Estimates for ideal, clean interfaces

When a ZrB2 (11-20) (P6/mmm)/ZrH2 (101) (I4/mmm) stack is calculated with ML-estimated r²SCAN+rVV10, the ideal work of separation (W_sep) is 3.64 J/m^2.